ML estimates for real and hypothetical materials.

compound, space group, system, method, remark, result
Zn₂TeSe, P4̄m2, "point defect Ga_Zn, in the growth that favours it most", ML-r2SCAN+rVV10 with HSE06 band edges, further charges may be stable, "E_f(q = -1, EF = E_VBM) 3.13 eV"
Sr3Mg7Ag2, P4/mmm, -, ML-DFT (r2SCAN), -, interband ε2 at 5 eV 1.78
UEuNa₂Cl₈, P2/m, -, ML-r2SCAN+U, -, energy separation to the next conduction band of the same spin 0.16 eV
Nb₂NiS₆, Pbcn, -, ML-DFT (r2SCAN), -, Young modulus 66 GPa